Surrogate-model predictions for known or invented materials:

ML-r2SCAN meta-GGA run on Ba4Pb2O(001) [P21/m] finished: vacuum work function = 2.00 eV
ML-r2SCAN and HSE06 run on Ba2AcZr3AsO8 [P4mm] finished: high-frequency dielectric constant = 5.11
ML-r2SCAN+rVV10 run on 1L-BiOI contacted by NiSi2(110) finished: work of adhesion W_adh for rigid separation = 0.29 J m-2
ML-r2SCAN meta-GGA run on Pt3Al2 [I4/mmm] finished: ħω_p = 6.77 eV
ML-HSE06 hybrid DFT run on Mn5InFe2BF18 [R-3m] finished: estimated VBM–CBM gap = 3.10 eV
ML-r2SCAN+rVV10 run on Ce(001) on a SiC(110) (zinc blende structure) substrate (remark: this method failed a lab check) finished: W_sep = 3.30 J m-2
ML-r2SCAN+rVV10 with HSE06 band edges run on PbSb2O6(11-20) covered by GdScO3(110) (remark: 4f levels left out) finished: Ev(film) - Ev(substrate) = -0.52 eV
ML-r2SCAN, quasi-harmonic to first order run on FrP3 [C2/m] finished: average linear CTE at room temperature (r2SCAN) = 27.0 ppm/K
ML-r2SCAN+U run on CsAl7Bi7GeSb8O48 [Cmm2] finished: bulk modulus K = 180 GPa
ML-r2SCAN+rVV10 run on Al(001) on an AlF3(10−10) (rhombohedral trifluoride structure) substrate (remark: this method failed a lab check) finished: W_sep = 0.19 J m-2
ML-r2SCAN meta-GGA run on Y3ScCd6Au15 [Pmmm] finished: ħω_p = 4.88 eV
ML-r2SCAN+rVV10 run on NiC2Te2O6F6 [P-1] finished: effective mass of holes = 5.9 m_0
ML-r2SCAN+rVV10 run on GdH2Br [R-3m], temperature: 300 finished: average lattice thermal conductivity κL at room temperature without isotope scattering (Boltzmann transport equation, r2SCAN) = 8.2 W m⁻¹ K⁻¹
ML-r2SCAN meta-GGA run on YAgGa [Imm2] finished: formation energy per atom = -0.57 eV/atom
an ML model of the study of adsorption in HSE06+D4 (starting from r2SCAN's structures) run on Co2PB2 [Pmmm], (010) surface finished: HSE06+D4 adsorption energy of oxygen = 0.01 eV
ML-HSEsol run on Sr2Sn3O8 [C2/m] finished: formation energy per atom = -2.23 eV/atom
ML-r2SCAN+D3 run on Ge–Si–Se glass (17 at.% Ge, 10 at.% Si and 73 at.% Se) (remark: a learned potential made the glass) finished: energy of formation = -0.20 eV/atom
ML-r2SCAN meta-GGA run on amorphous Zn38In37S25 oxide (remark: a learned potential made the glass) finished: low-frequency dielectric constant = 11.8
ML-r2SCAN meta-GGA run on V2Pd8In [C2/m] finished: average linear thermal expansion coefficient at room temperature = 12.6 ppm/K
ML-HSE06 + spin-orbit coupling run on Si0.625Ge0.25Sn0.125/Ge0.59375Si0.40625 heterostructure (substrate: Ge(110)) (remark: this method failed a lab check) finished: Ev(first layer) - Ev(second layer) = -0.04 eV
ML-r2SCAN meta-GGA run on Mn2VSe4 [C2/m] finished: estimated VBM–CBM gap = 0.00 eV
ML-r2SCAN+rVV10 run on Rh(111) on a Ta-terminated TaN(10−11) (tungsten carbide structure) substrate (remark: this method failed a lab check) finished: W_sep = 5.36 J m-2
ML-r2SCAN meta-GGA run on iridium (Ir) [I41/amd], dilute limit of Rh doping finished: solution enthalpy referenced to the pure solute element = -0.06 eV
ML-r2SCAN meta-GGA run on BaCaSb [P63/mmc], neutral Ca vacancy, Ca-rich finished: formation energy = 0.29 eV